Approximate values from a learned model for real and hypothetical materials

anti-ThCr2Si2-type Gd2BiO2 (001) contact to tetragonal Ba2SnO4 (001)
functional: ML-r2SCAN+rVV10 with HSE06 band edges
remark: this method failed a lab check; 4f levels left out
electron barrier height: 0.3 eV

tetragonal TiAlN2 (001) [rock salt (100)] contact to trigonal SrMg2Bi2 (0001)
functional: ML-r2SCAN+rVV10 with HSE06 band edges
remark: this method failed a lab check
electron barrier height: 0.1 eV

orthorhombic ScSi (010) contact to orthorhombic GeF2 (011)
functional: ML-r2SCAN+rVV10 with HSE06 band edges
remark: this method failed a lab check
electron barrier height: 1.9 eV

B1 LaBi (100) contact to rhombohedral RbIO3 (11-20)
functional: ML-r2SCAN+rVV10 with HSE06 band edges
remark: this method failed a lab check
electron barrier height: 0.4 eV

cubic YIr2 (100) contact to monoclinic YNbO4 (010)
functional: ML-r2SCAN+rVV10 with HSE06 band edges
remark: this method failed a lab check
electron barrier height: 0.9 eV

tetragonal MnIr (112) contact to orthorhombic CdP2 (100)
functional: ML-r2SCAN+rVV10 with HSE06 band edges
remark: this method failed a lab check
electron barrier height: 1.1 eV

hexagonal Ti (0001) contact to orthorhombic TlF3 (010)
functional: ML-r2SCAN+rVV10 with HSE06 band edges
remark: this method failed a lab check
electron barrier height: -0.5 eV

R-3m Sb(0001) on Cmcm CaSO4(001), fit 3
functional: ML-r2SCAN+rVV10 with HSE06 band edges
remark: this method failed a lab check
electron barrier height: 3.9 eV

full-Heusler Co2MnSn (110) contact to cubic Co3O4 (110)
functional: ML-r2SCAN+rVV10 with HSE06 band edges
remark: this method failed a lab check
electron barrier height: 1.4 eV

tetragonal MoSi2 (110) contact to trigonal AgScSe2 (0001)
functional: ML-r2SCAN+rVV10 with HSE06 band edges
remark: this method failed a lab check
electron barrier height: 0.8 eV

α-Co2Si (100) contact to orthorhombic Sb2Se3 (100)
functional: ML-r2SCAN+rVV10 with HSE06 band edges
remark: this method failed a lab check
electron barrier height: 0.7 eV

hexagonal Pt2Si3 (0001) contact to orthorhombic AlGaN2 (100) [wurtzite (11-20)]
functional: ML-r2SCAN+rVV10 with HSE06 band edges
remark: this method failed a lab check
electron barrier height: 1.8 eV